Task: estimate the ML-HSE result for Mn2GaFe(AsO4)4 (space group C2).
Answer: estimated band gap 2.96 eV